Predictions of a model fitted to DFT for possibly hypothetical materials (not calculations):

Li2SrO2 (P-3m1) / ML-r2SCAN+rVV10 / estimated bandgap 4.79 eV